Estimates for ideal, clean interfaces

Q: What does surrogate r²SCAN+rVV10 give for Fm-3m Co2FeAl(110) on Pm-3m MgAu(110)?
A: The interface separation energy is 2.87 J/m^2.